| formula | symmetry | case | method | result |
|---|---|---|---|---|
| CuPt3Rh2 | P4/mmm, no. 123 | (001)-oriented surface | ML-RPBE | CO adsorption energy (RPBE) -1.2 eV |
| V2MgSi4O10F2 | C2/m, no. 12 | - | ML-r2SCAN | incompressibility 67 GPa |